Surrogate-model predictions

crystal	method	remark	result
NiAl(110) coating on HfSi(210)	surrogate r2SCAN+rVV10	this method has passed no lab check, and failed one on pairs that react	work of interfacial separation per unit area 2.89 J/m^2
tetragonal InGaP2(100) [zincblende (110)]/orthorhombic RuGa2(111) interface	surrogate r2SCAN+rVV10	-	interface separation energy 1.43 J/m^2
monoclinic Ni3Sn4(001)/face-centered cubic Pd(110) interface	surrogate r2SCAN+rVV10	-	interface separation energy 3.6 J/m^2
Ca(001) coating on VN(001)	surrogate r2SCAN+rVV10	this method has passed no lab check, and failed one on pairs that react	work of interfacial separation per unit area 1.47 J/m^2
tetragonal Sn(110)/orthorhombic PdGe(101) interface	surrogate r2SCAN+rVV10	-	interface separation energy 1.77 J/m^2
rhombohedral Zr3O(0001)/tetragonal PaAs2(001) interface	surrogate r2SCAN+rVV10	-	interface separation energy 3.2 J/m^2
rhombohedral HgIn(01-12)/hexagonal ZrB2(10-11) interface	surrogate r2SCAN+rVV10	-	interface separation energy 1.82 J/m^2
tetragonal WSi2(001)/polar orthorhombic ZrO2(100) interface	surrogate r2SCAN+rVV10	this method failed a lab check: work of separation	interface separation energy 1.9 J/m^2